Compound & Functional & Remark & Work of separation [J/m²] \\
\hline
tetragonal CaO2(001) on a BeO2I2(001) [P212121] substrate & ML-r2SCAN+rVV10 & this method failed a lab check & 0.28 \\